In place of calculations or measurements, all entries below give a machine-learned model's estimate of what the named method would yield. Some random noise has been added.

Entry for the N interstitial bound to a vacant site bordered by one S in substitutional positions in Si (Fd-3m) (remark: all defects neutral): ML-predicted HSE06 interstitial trapping energy = 4.37 eV.
The short answer is that the ML-predicted HSE06 pair binding energy (energy of the isolated neutral defects minus that of the neutral pair) for a pair of adjacent defects in zircon, ZrSiO4 comprising Ba substituting for Si and an empty Zr lattice site is 4.68 eV.
The ML-predicted r2SCAN result for the bulk-to-interface transfer energy (dopant energy at the best interface site minus that in the semiconductor) of Mg on a host lattice site at the junction of Ti2In5 and SiGe(001) (remark: an idealized interface) is -1.8 eV.
The predicted work of separation (relaxed separated slabs minus the joined interface, per unit area, with the impurity on its preferred side) for an overlayer of Rh(111) on PtCoO2(01-12) (delafossite structure) with Si at a dose of 7.2e14 cm^-2 at the buried interface (remark: not checked against measurements), using ML-predicted r2SCAN, is 2.10 J/m².
The entry for the 1NN complex of Fe on the Ge sublattice with substitutional Na in Ge records the ML-predicted HSE06 association energy (energy released on pairing, with all species neutral) as about 1.4 eV.
As for the first-neighbour pair formed by a single Cl interstitial and Cu on a host lattice site in silicon, the association energy (energy released on pairing, with all species neutral) with ML-predicted HSE06 comes out at 1.44 eV.
Entry for a single S atom replacing N directly beside one Al atom in an interstitial position in β-Si3N4: ML-predicted HSE06 binding energy (cost of moving the two defects far apart, all species neutral) = about 0.9 eV.
System: Pt at an interstitial site at the Si(110) face beneath a layer of Hf4CuSi4 (remark: an idealized interface); functional: ML-predicted r2SCAN; segregation energy per dopant atom: -2.86 eV.
Here the neutral-state binding energy for a complex of Fe at a site normally held by N and an interstitial Pd atom at nearest-neighbour separation in orthorhombic Si2N2O is given by ML-predicted HSE06 as about 4.14 eV.
Within the ML-predicted r2SCAN approximation, the interface segregation energy (referenced to the dopant inside the semiconductor, negative if the best interface site attracts it) for the C interstitial at the buried interface of LaCu2-covered Si(001) (remark: an idealized interface) takes the value -3.5 eV.
Result for the Mo(110)-on-HfO2(111) (baddeleyite structure) interface carrying F impurities at 8.2e14 cm⁻² (remark: not checked against measurements), ML-predicted r2SCAN level, impurity-modified work of separation: about 1.2 J/m².
ML-predicted HSE06 puts the binding energy for the W-on-Ge substitution directly beside Co at a site normally held by Ge in SiGe (remark: all defects neutral) at -0.1 eV.
In this work, the relaxed work of adhesion for an interface holding 5.0 atoms of Si per square nanometre between Cu(001) and TiC(110) (rock salt structure) (remark: this method has passed no lab check, and failed one on pairs that react) at the ML-predicted r2SCAN+rVV10 level is 2.58 J/m2.
The entry for a vacancy whose nearest neighbours include four As in Si with a single B interstitial attached records the ML-predicted HSE06 incremental binding energy (separate cluster and interstitial minus the combined complex, all neutral) as about 3.6 eV.
For the work of separation for Ir(001) on Fe2P-type Pd2Si(10-11) with Mg at 6.3 atoms per nm² between them (remark: not checked against measurements), the ML-predicted r2SCAN value is about 2.5 J/m².
In ML-predicted r2SCAN+rVV10, the relaxed work of separation (impurity left on the energetically preferred surface) associated with the Bi(0001)/tugarinovite-type MoO2(-101) interface with F at a coverage of 2.25 ML (remark: this method has passed no lab check, and failed one on pairs that react) is 0.8 J/m².
We report the ML-predicted HSE06 binding energy (drop in energy from two distant neutral defects to one neutral pair) for Zn occupying one Zr site and an extra Cu atom between lattice sites in adjacent positions in the ZrSiO4 (I41/amd) lattice as 5.7 eV.
